Machine-learning estimates, not calculations

Q: What does ML-HSE06 give for the P_Ge-Ge_i pair in SiGe, ordered as zinc blende (the real alloy is random)?
A: The binding energy for P_Ge(+1) + Ge_i(0) + e⁻ → P_Ge–Ge_i(0) is 0.75 eV.

Task: estimate the ML-predicted HSE06 result for the 1NN complex of substitutional Sc on the Sn site with a single Be atom replacing Sn in rutile SnO2.
Answer: binding energy (positive if they attract) (between neutral defects) 1.26 eV

Task: estimate the ML-HSE06 result for the nearest-neighbour configuration of substitutional Mg on the Zn site and interstitial Ni in zinc-blende ZnS in F-43m.
Answer: energy gain upon Mg_Zn(0) + Ni_i(+2) → Mg_Zn–Ni_i(+2) 0.08 eV

Q: What does ML-estimated HSE06 give for Mo replacing a Hf atom paired with an extra, interstitial F atom in monoclinic HfO2 in P21/c?
A: The neutral binding energy is 2.33 eV.